Estimates, from a fitted model

For each compound: ML-estimated a lattice parameter [Å]; ML-estimated melting point T_m [K]; ML-estimated volume per atom [Å³]
W0.8Mo0.2 (Im-3m): 3.348, 3255, 15.69
MnAu0.1Ni0.9 (P4/mmm): 3.010, 1547, 12.86
Mn0.04Ti0.96Fe0.665Co0.5Sb (F-43m): 6.34, 1510, 16.60
RbBa0.345Sr0.155Al0.25Ni0.25O2 (R-3m): 8.05, 1278, 17.65
EuAu2S2 (I4_1/amd): 5.837, 1290, 22.8
RbGa13 (Fm-3c): 10.43, 587, 20.5
Cu1.845Ag0.205Mn0.98Sn0.99Se4 (I-42m): 5.764, 1014, 23.9
Hf5Ge4 (P4_12_12): 7.73, 2224, 18.45
Dy5Al12Fe4Co5Si6 (P4/mmm): 5.990, 1514, 15.43
K3Li3As2 (R-3m): 4.765, 1024, 26.2
ZrAgSiAs (P4/nmm): 3.804, 1599, 17.80
LaSi3 (Pm-3m): 4.575, 1555, 19.30
Gd2Si5Co3 (P4/mnc): 7.26, 1725, 15.10
LaHg3 (P63/mmc): 6.32, 1061, 24.8
LaPd2Ge1.8Sn0.2 (I4/mmm): 4.426, 1651, 19.44
Na3TaTe4 (I-43m): 9.01, 905, 31.9
Mg2GeS4 (R-3): 9.21, 1371, 20.6
BaCu2P3H3O9 (R3m): 9.48, 949, 12.43
LaAgMg (P-62m): 7.77, 1019, 26.1
LiVTe2 (P-3m1): 3.983, 1182, 22.4
PdSb2Se6 (P42/mnm): 5.881, 854, 24.8
Li6PbO5 (I4mm): 5.523, 1317, 9.68
MgPt5P (P4/mmm): 3.906, 1647, 15.00
Lu4CoIn13 (P4/mnc): 8.06, 1124, 23.1
Al3VCs (P6_3cm): 6.296, 1224, 24.3
Al3Cl6O6RbS2 (P6_3mc): 7.13, 593, 22.3
Li2InCu (Fm-3m): 6.41, 920, 15.95
MnCo2Sb (Fm-3m): 5.935, 1444, 13.55
Fe0.08Ni0.92 (Fm-3m): 5.868, 1663, 10.99
NdP2Rh2 (I4/mmm): 4.035, 1947, 16.07
GdMn4Sn8 (I4/mmm): 7.37, 1100, 20.8
ZrIr6Mg6 (P6/mmm): 6.84, 1658, 16.70